Surrogate-model predictions

crystal; symmetry; case; theory; result
hexagonal BN; -; Li–O defect pair (Li_B–O_N); ML-predicted HSE06; E_b (E_F at midgap, > 0 is attractive) 4.5 eV
Si-I; -; Cr–O defect pair (Crᵢ–Oᵢ); surrogate HSE06; E_b ((Crᵢ-Oᵢ)[+] formed from Crᵢ[+] + Oᵢ[0], > 0 is attractive) 0.53 eV
wurtzite GaN; P6₃mc, hexagonal; Hf–vacancy defect pair (Hf_Ga–V_Ga); ML-predicted HSE06; E_b (neutral pair from neutral constituents, > 0 is attractive) 2.82 eV
4H-CSi; P6₃mc, hexagonal; Ru–Ti defect pair (Ru_C–Ti_Si); ML-HSE06; E_b ((Ru_C-Ti_Si)[0] formed from Ru_C[0] + Ti_Si[0], > 0 is attractive) 1.18 eV